Machine-learning estimates, not calculations

{"compound": "F-43m AlSb(111)A on I4/mmm BaO2(110)", "method": "surrogate r2SCAN+rVV10", "separation work [J/m2]": 0.9}